formula, functional, n-type Schottky barrier [eV]
Sn(100) on CeO2(111) (fluorite structure), ML-r2SCAN+rVV10 with HSE06 band edges, 0.82
Al(001)/ZrO2(110) (polar orthorhombic hafnia structure) stack, ML-r2SCAN+rVV10 with HSE06 band edges, 1.30
Ir(111) on Ca-ended CaTiO3(010) (orthorhombic perovskite structure), ML-r2SCAN+rVV10 with HSE06 band edges, 1.48
CuPd(110)/Si2N2O(010) (sinoite type) stack, ML-r2SCAN+rVV10 with HSE06 band edges, 4.47
Al(001)/ScPO4(100) (zircon type) stack, ML-r2SCAN+rVV10 with HSE06 band edges, 1.63
Hf(0001) on HfGeO4(112) (scheelite structure), ML-r2SCAN+rVV10 with HSE06 band edges, 1.91
Co(0001)/HfO2(110) (polar orthorhombic hafnia structure) stack, ML-r2SCAN+rVV10 with HSE06 band edges, 2.76
CuZn(110) on KTaO3(110) (cubic perovskite structure), ML-r2SCAN+rVV10 with HSE06 band edges, -0.34